Machine-learning estimates, not calculations

Compound & System & Method & Remark & Result \\
\hline
Hf0.5Zr0.5O2 in hafnia's polar orthorhombic form, with Hf and Zr in alternate (001) planes & 1NN complex of the Al-on-Hf substitution with substitutional W on the Hf site & estimated HSE06 & shallow levels aren't counted & ε(-1/-2) measured down from the conduction band edge 0.73 eV \\
rhombohedral LaAlO3 & nearest-neighbour pair of Ca substituting for Al and substitutional Na on the Al site & estimated HSE06 & shallow levels aren't counted & -1/-3 thermodynamic level (from VBM) 1.22 eV \\